Machine-learning estimates, not calculations

4H-SiC (P63mc), C on Si's site next to interstitial Li; ML-estimated HSE (remark: shallow levels aren't counted); Ec − ε(+/−): 0.44 eV
diamond cubic Si (Fd-3m), Zn on Si's site next to interstitial Na; ML-estimated HSE (remark: shallow levels aren't counted); Ec − ε(0/−): 0.88 eV